{"formula": "amorphous Al52B32Si16 oxynitride with 49% N", "xc": "ML-r²SCAN+rVV10", "remark": "a learned potential made the glass", "Young's modulus of elasticity [GPa]": 159}
{"formula": "amorphous Si52Al33Mo11P4 oxide", "xc": "ML-r²SCAN+rVV10", "remark": "a learned potential made the glass", "Young's modulus of elasticity [GPa]": 72}
{"formula": "amorphous hafnium titanium aluminum oxide (Ti/(Hf+Ti+Al) = 0.13, Al/(Hf+Ti+Al) = 0.09)", "xc": "ML-r²SCAN+rVV10", "remark": "a learned potential made the glass", "Young's modulus of elasticity [GPa]": 148}
{"formula": "amorphous Ca11Se70Te19", "xc": "ML-r²SCAN+rVV10", "remark": "a learned potential made the glass", "Young's modulus of elasticity [GPa]": 17.2}
{"formula": "amorphous Hf-Pb-O-N (cation ratio Hf:Pb = 75:25, N/(N+O) = 0.67)", "xc": "ML-r²SCAN+rVV10", "remark": "a learned potential made the glass", "Young's modulus of elasticity [GPa]": 116}
{"formula": "amorphous Co–Ti–Hf (83 at.% Co, 13 at.% Ti and 4 at.% Hf)", "xc": "ML-DFT-r2SCAN", "remark": "a learned potential made the glass; the modulus is about 15% above a fully relaxed glass's", "Young's modulus of elasticity [GPa]": 152}
{"formula": "amorphous Si71Ni19P7Sr3 oxide", "xc": "ML-r²SCAN+rVV10", "remark": "a learned potential made the glass", "Young's modulus of elasticity [GPa]": 64}
{"formula": "amorphous Nb–B–N–H (24 at.% Nb, 22 at.% B, 36 at.% N and 18 at.% H, density 2.419 g/cm³)", "xc": "ML-r²SCAN+rVV10", "remark": "a learned potential made the glass", "Young's modulus of elasticity [GPa]": 215}